Surrogate-model predictions

crystal & system & functional & binding energy (attraction positive) for C_O(-2) + Lu_Al(0) → C_O–Lu_Al(-2) [eV] \\
\hline
theta-Al2O3 & substitutional C on the O sublattice next to Lu on the Al site & surrogate HSE06 & 0.41 \\